Estimates for ideal, clean interfaces

estimated r²SCAN+rVV10 run on α-Co2Si(001) deposited on face-centered cubic Pt(111) finished: work of separation = 4.41 J/m2
estimated r²SCAN+rVV10 run on FeB-type TiB(210) deposited on orthorhombic Pd3S(001) finished: work of separation = 3.54 J/m2
estimated r²SCAN+rVV10 run on cubic NiAl(110) deposited on cubic NdB6(111) finished: work of separation = 1.98 J/m2
estimated r²SCAN+rVV10 run on β-BeO2H2(011) deposited on cubic GaP(100) finished: work of separation = 0.54 J/m2
estimated r²SCAN+rVV10 run on tetragonal CuMnAs(001) deposited on hexagonal Ho(10-10) finished: work of separation = 3.13 J/m2
estimated r²SCAN+rVV10 run on oP10-CrB4(001) deposited on face-centered cubic Pt(111) finished: work of separation = 4.61 J/m2
estimated r²SCAN+rVV10 run on hexagonal AlN(0001)A deposited on rhombohedral La4Ti3O12(0001) finished: work of separation = 2.05 J/m2
estimated r²SCAN+rVV10 run on chalcopyrite CaGeN2(101) deposited on tetragonal MgH2(101) finished: work of separation = 1.72 J/m2
estimated r²SCAN+rVV10 run on bct In(110) deposited on tetragonal CsN3(101) (remark: this method failed a lab check: work of separation) finished: work of separation = 0.31 J/m2
estimated r²SCAN+rVV10 run on Cmcm ZrSi2(021) on R-3m Ca2PI(10-14) (remark: this method failed a lab check: work of separation) finished: work of separation = 0.76 J/m2
estimated r²SCAN+rVV10 run on hexagonal NbN(10-10) deposited on hexagonal YSi2(10-10) finished: work of separation = 1.61 J/m2
estimated r²SCAN+rVV10 run on MgCu2-type YNi2(100) deposited on triclinic CaGe2O5(10-1) (remark: this method failed a lab check: work of separation) finished: work of separation = 2.88 J/m2
estimated r²SCAN+rVV10 run on I4/mmm Pt2Si(101) on R-3m NaHoS2(0001) (remark: this method failed a lab check: work of separation) finished: work of separation = 0.91 J/m2
estimated r²SCAN+rVV10 run on CsCl-type YbPd(111) deposited on full-Heusler Co2FeAl(110) finished: work of separation = 2.82 J/m2
estimated r²SCAN+rVV10 run on hexagonal TiSe(10-10) deposited on tetragonal Ti5Si4(001) finished: work of separation = 2.61 J/m2
estimated r²SCAN+rVV10 run on monoclinic Cu6Sn5(001) deposited on t-ZrO2(001) (remark: this method failed a lab check: work of separation) finished: work of separation = 0.79 J/m2
estimated r²SCAN+rVV10 run on cubic TiRu(100) deposited on hexagonal AlB2(0001) finished: work of separation = 5.53 J/m2
estimated r²SCAN+rVV10 run on γ-Ni(100) deposited on rhombohedral RbDyS2(10-11) (remark: this method failed a lab check: work of separation) finished: work of separation = 1.39 J/m2
estimated r²SCAN+rVV10 run on tetragonal Sn(101) deposited on bct In(001) finished: work of separation = 0.97 J/m2
estimated r²SCAN+rVV10 run on antifluorite Rh2P(100) deposited on hexagonal WC(10-10) finished: work of separation = 5.09 J/m2
estimated r²SCAN+rVV10 run on Im-3m Cr(100) on Pnma TiSi(110) finished: work of separation = 3.14 J/m2
estimated r²SCAN+rVV10 run on tetragonal Hf3Ge2(110) deposited on cubic RuTe2(110) (remark: this method failed a lab check: work of separation) finished: work of separation = 2.97 J/m2
estimated r²SCAN+rVV10 run on Fd-3m SrPd2(111) on Pnma SrV2O6(001) (remark: this method failed a lab check: work of separation) finished: work of separation = 1.27 J/m2
estimated r²SCAN+rVV10 run on interface between Pt(111) and Bi2O3(−101) (remark: this method failed a lab check: a work of adhesion's change between two substrates) finished: work of separation = 1.13 J/m2
estimated r²SCAN+rVV10 run on orthorhombic Ni2Si(100) deposited on corundum-type Cr2O3(0001) (remark: this method failed a lab check: work of separation) finished: work of separation = 2.09 J/m2
estimated r²SCAN+rVV10 run on tetragonal TiAl3(112) deposited on orthorhombic LaGaO3(001) (remark: this method failed a lab check: work of separation) finished: work of separation = 1.64 J/m2
estimated r²SCAN+rVV10 run on Fe(110) on Sc-ended ScB2(0001) (aluminium diboride structure) (remark: this method has passed no lab check, and failed one on pairs that react) finished: work of separation = 3.88 J/m2
estimated r²SCAN+rVV10 run on CsCl-type TiRe(100) deposited on monoclinic Nb2Se(001) finished: work of separation = 2.74 J/m2
estimated r²SCAN+rVV10 run on cubic YZn(110) deposited on MgCu2-type YNi2(111) finished: work of separation = 2.65 J/m2
estimated r²SCAN+rVV10 run on P63/mmc Ti2AlN(10-10) on I4/mmm RbAgO(110) (remark: this method failed a lab check: work of separation) finished: work of separation = 1.14 J/m2
estimated r²SCAN+rVV10 run on Fm-3m Pd(100) on Fm-3m Cu(111) finished: work of separation = 3.62 J/m2
estimated r²SCAN+rVV10 run on cubic VH2(110) deposited on cubic BaTe(100) (remark: this method failed a lab check: work of separation) finished: work of separation = 0.76 J/m2